A fitted model's guesses for known or invented materials (not simulated directly)

When chlorine incorporated on the oxygen sublattice (Cl<sub>O</sub>) in tetragonal Sr<sub>2</sub>TiO<sub>4</sub> (space group I4/mmm) is calculated with ML-r2SCAN with HSE06 band edges (remark: further charges may be stable), the (+/0) donor level above the valence band is 3.51 eV.

We ran ML-r²SCAN on a largely disordered Pb<sub>3</sub>Al gate on amorphous zirconia, with 4.5 O/nm² at the interface (remark: a learned potential made the glass) and found that its ideal work of separation with unrelaxed surfaces is 3.33 J/m².

We ran ML-r²SCAN on amorphous Zn83Hf17 oxide (remark: a learned potential made the glass) and found that its static dielectric constant is 14.3.

We ran ML-r2SCAN, quasi-harmonic to first order on rhombohedral NaCa<sub>3</sub>As<sub>4</sub> (space group R-3m) and found that its α<sub>V</sub>/3 at 300 K (r2SCAN) is 18.4 ×10⁻⁶ K⁻¹.

When cubic Zn<sub>2</sub>As<sub>3</sub>IrS<sub>8</sub> (space group P4<sub>3</sub>32) is calculated with ML-HSE, the estimated band-gap energy is 2.22 eV.

We ran ML-r²SCAN on a neutral oxygen vacancy defect (Va<sub>O</sub>) in monoclinic V<sub>2</sub>Ni<sub>3</sub>O<sub>8</sub> (space group P2<sub>1</sub>) (in the oxygen-rich limit) and found that its E<sub>f</sub> is 4.04 eV.

We ran ML-r2SCAN with HSE06 band edges on zirconium incorporated on the aluminum sublattice (Zr<sub>Al</sub>) in B1 AlN (in the growth limit that most favours this defect) (remark: further charges may be stable) and found that its energy of defect formation with the Fermi level at the gap centre is 2.72 eV.

We ran ML-r2SCAN+rVV10 on the (103) facet of tetragonal Rb<sub>4</sub>PoSe (space group P4/mmm) and found that its surface energy per unit area is 0.25 J/m².

We ran ML-r2SCAN+U+rVV10 on TaNbO2F2 (space group R3) and found that its m<sub>h</sub> is 2.60 m_0.

When Im-3m K(110) on Cmcm InI(111), fit 3 is calculated with ML-r2SCAN+rVV10 with HSE06 band edges (remark: this method failed a lab check), the electron injection barrier is 0.06 eV.

When amorphous Ge0.6Al0.4O1.1N0.47 on GaN is calculated with ML-r2SCAN with hybrid band edges (remark: a learned potential made the glass; this method failed a lab check), the conduction band offset (Ge<sub>0.6</sub>Al<sub>0.4</sub>O<sub>1.1</sub>N<sub>0.47</sub> relative to GaN) is 1.24 eV.

We ran ML-HSE on RbSrBiO3 (space group C2/m) and found that its estimated band-gap energy is 3.69 eV.

When Ibam SiSe2(010) on R32 Ga7O10(01-12) is calculated with ML-r2SCAN+rVV10 (remark: this method failed a lab check), the work of separation W<sub>sep</sub> is 0.33 J/m².

When In<sub>0.25</sub>Al<sub>0.625</sub>Ga<sub>0.125</sub>N/Ga<sub>0.9375</sub>Al<sub>0.0625</sub>N, strained to GaN (0001) is calculated with ML-HSE06 with spin–orbit coupling (remark: this method failed a lab check), the barrier height for holes going from In<sub>0.25</sub>Al<sub>0.625</sub>Ga<sub>0.125</sub>N to Al<sub>0.0625</sub>Ga<sub>0.9375</sub>N is -0.07 eV.

When the (111) surface of ScMoMn4 (space group F-43m) is calculated with ML-r²SCAN, the work function Φ is 3.49 eV.

We ran ML-r²SCAN on an isolated Sc impurity in Ni and found that its solution energy relative to the elemental solute is -0.78 eV.

We ran an ML model of a dielectric-dependent hybrid with spin–orbit coupling on PbTi<sub>0.25</sub>Hf<sub>0.75</sub>O<sub>3</sub>/LaY<sub>0.25</sub>Sc<sub>0.75</sub>O<sub>3</sub>, strained to SrTiO<sub>3</sub> (001) (remark: this method failed a lab check) and found that its barrier height for holes going from PbHf<sub>0.75</sub>Ti<sub>0.25</sub>O<sub>3</sub> to LaSc<sub>0.75</sub>Y<sub>0.25</sub>O<sub>3</sub> is 0.91 eV.

When tetragonal LaCu<sub>6</sub>P<sub>2</sub> (space group P4/mmm) is calculated with ML-r²SCAN (remark: without LO-TO splitting), the ω<sub>max</sub>(Γ) is 319 cm^-1.

We ran ML-r2SCANh on monoclinic LuGa<sub>3</sub>Nb<sub>12</sub>O<sub>36</sub> (space group Cm) and found that its formation energy from the elements is -2.83 eV atom⁻¹.

When amorphous Sc<sub>0.6</sub>B<sub>0.4</sub>O<sub>1.5</sub> on 4H-SiC is calculated with ML-r2SCAN with hybrid band edges (remark: a learned potential made the glass; this method failed a lab check), the conduction band offset (Sc<sub>0.6</sub>B<sub>0.4</sub>O<sub>1.5</sub> relative to 4H-SiC) is 1.34 eV.

When monoclinic ScFeTeO<sub>6</sub> (space group P2/c) (calculated at 300 K) is calculated with ML-r2SCAN+U, the isotopically pure lattice thermal conductivity is 9.7 W/mK.

We ran ML-r²SCAN on Ta9Cu2SiC2 (space group P1) and found that its B<sub>0</sub> is 235 GPa.

When the strontium fluoride (111) (Fm-3m)/indium phosphate (010) (Cmcm) heterointerface is calculated with ML-r2SCAN+rVV10 with HSE06 band edges, the barrier height for holes going from SrF<sub>2</sub> to InPO<sub>4</sub> is -1.10 eV.

We ran ML-r²SCAN on In on SiGe(110) and found that its areal energy density of the interface is 0.54 J/m².

We ran ML-r²SCAN on a neutral sulfur vacancy defect (Vac<sub>S</sub>) in orthorhombic PtBiS (space group Pca2<sub>1</sub>) (in the sulfur-rich limit) and found that its E<sub>f</sub> is 1.21 eV.

When In0.4375Al0.5625As/Cd0.5Mg0.5S on GaAs(001) is calculated with ML-HSE06 with spin–orbit coupling (remark: this method failed a lab check), the barrier height for holes going from In<sub>0.4375</sub>Al<sub>0.5625</sub>As to Cd<sub>0.5</sub>Mg<sub>0.5</sub>S is 1.80 eV.

We ran ML-HSE on perovskite NaNiF<sub>3</sub> and found that its ε<sub>inf</sub> is 2.21.

We ran ML-r²SCAN on monoclinic Y<sub>3</sub>HfOs<sub>2</sub>Ru<sub>2</sub> (space group Cm) and found that its estimated band-gap energy is 0.00 eV.

We ran ML-HSE on Co4IrPt4 (space group C2/m) and found that its estimated band-gap energy is 0.00 eV.

When an iron platinum/gallium phosphide (100) stack is calculated with ML-r2SCAN with HSE06 band edges (remark: this method failed a lab check), the electron injection barrier is 1.20 eV.

When monoclinic Ni<sub>2</sub>Sc<sub>2</sub>O<sub>5</sub> (space group P2<sub>1</sub>/c) is calculated with ML-r2SCAN+U, the B<sub>0</sub> is 173 GPa.

We ran ML-r²SCAN on trigonal Rb<sub>4</sub>Hf<sub>4</sub>TeAs<sub>4</sub>Se<sub>3</sub> (space group P3) and found that its B<sub>0</sub> is 42.7 GPa.